Estimates, from a fitted model

Columns: ML-estimated thermal conductivity [W/m·K]; ML-estimated average atomic volume [Å³]; ML-estimated bulk modulus [GPa]
MnSiTe: 6.3 23 39.1
Mg$_8$Co$_3$Ge: 20 17.9 64
I$_3$Nb$_{10}$Te$_{40}$: 1.2 31 30.6
Li$_6$PdS$_5$: 2.5 16.6 40.8
Fe$_3$Sn$_2$Se$_6$: 2.1 23 35.6
BaIn$_2$SiSe$_6$: 0.54 28 35.1
Tl$_2$GeS$_3$: 0.56 27 20.7
Na3Tl2Ag9TeSe6: 0.21 24 38.8
GeS$_{0.9}$Se$_{0.1}$: 1.5 21 36.4
SrTiAg$_6$Ge$_6$O$_{18}$: 1.1 13.5 96
LiY$_{0.36}$Lu$_{0.64}$F$_4$: 4.0 11.7 85
Pr$_2$W$_2$S$_9$: 1.3 23 53
Rb$_2$Ce$_2$Bi$_2$Se$_5$O$_6$: 1.0 23 35.7
Cu$_{0.88}$Ag$_{0.1}$In$_{0.5}$Sb$_{0.5}$Te$_2$: 1.2 30 37.3
ErSm<sub>3</sub>Ca<sub>4</sub>O<sub>10</sub>: 1.5 14.7 118
FeSi$_2$HO$_6$ (space group P-1, #2): 5.5 11.0 69
CaNaCl3: 1.6 25 24.6
Zn0.95Fe0.05S: 9 19.8 76
CaAlHO$_3$: 4.4 11.5 73
Ca5In2Sn6: 14 28 43.5
Li$_{0.2}$Na$_{0.8}$F: 7.6 11.6 49.6
ZnSn$_{0.75}$Ge$_{0.25}$AsP (space group I-42d, #122): 3.7 23 70
Er$_{0.3}$Y$_{0.7}$FeO$_3$ (space group Pnma, #62): 3.9 11.4 180
Gd$_3$MgSnSb$_3$P$_2$: 4.4 25 67